# Approximate values from a learned model

ML-r2SCAN gives Mn8Be4Ga9N3 (Pnn2) a R at λ = 550 nm of 50.5 %.

ML-r2SCAN gives CaY3B6Pt8W4 (R3m) a R at λ = 550 nm of 52.5 %.